The ML-estimated band gap of CaSrCs2GeI8 is roughly 1.92 eV.
The ML-estimated compression modulus of Ti2Dy2S7 is roughly 86 GPa.
The ML-estimated static dielectric constant of Ba1.92Ce0.034Nd0.04Gd0.006MgGe2O7 is roughly 8.5.
The ML-estimated refraction index of TiH2SO5 is roughly 1.86.